Estimates, from a fitted model

# ML-estimated hardness [HV]; ML-estimated elastic modulus [gigapascals]; ML-estimated formation enthalpy [eV/atom]; ML-estimated Debye temperature [kelvin]
NaNB14 is 3200 350 -0.26 1149
Si2Os is 1400 300 -0.39 492
Mn₁₆Si₇V₁₅ is 1100 240 -0.43 523
Hf₅In₃ is 410 130 -0.30 226
Mg₂P₀.₆₄₈As₀.₀₇₂Ir₅B₂ is 1400 270 -0.52 342
GeMn₂ is 512 140 -0.18 360
GdBe4 is 688 170 -0.15 534
InSn₂Ti₅ is 562 130 -0.42 321
Au₂NiRh₆ is 210 240 0.08 336
HoFe₉.₄Mo₂.₆ is 784 210 -0.03 406
B₂Co is 1700 340 -0.19 801
Cr₂GeN is 410 210 -0.40 486
AlCoFeMnNi is 380 190 -0.28 411
CSnTa₂ is 450 220 -0.45 297
SrSeS4 is 130 37 -0.83 235
Co1.7Pt0.3FeGe is 504 170 -0.21 356
TaSb3 is 410 150 -0.22 291
Na₀.₆K₀.₄Ag₂PS₄ is 170 39 -0.57 228
Rb₉TbTe₆ is 55 18 -1.25 126
Ga₂.₀₄₉₉Sn₀.₈₇₈₆Ni₂.₀₄₉₅Fe₀.₀₂₂ is 686 140 -0.36 322
AgCeEuS₃ is 200 73 -1.89 242
ErNbO₇Sm₂ is 900 190 -3.61 433
TmAs₀.₆P₀.₄ is 608 140 -1.66 309
CdSbSe is 160 40 -0.34 166